ML estimates for real and hypothetical materials (not simulated directly).

Within ML-r²SCAN, a (0001) slab of S1 Sb3 Zr5 (P63/mcm) is found to have a WF of 3.35 eV. A (100) slab of Ba1 Ni1 Tl1 (Pbcm) was studied in ML-r²SCAN, where its WF equals 2.36 eV.